Crystal & Space group & Case & Method & Remark & Result \\
\hline
monoclinic Zn$_{4}$Cu$_{2}$Ca$_{9}$O$_{14}$ & C2/m & Cu vacancy & ML-DD-RSH-CAM & further charges may be stable & E(0/+1) - E$_{VBM}$ 1.26 eV \\
TaMn2C & Cmcm & (010) surface & ML-r2SCAN & - & E$_{surf}$ 2.33 J/m² \\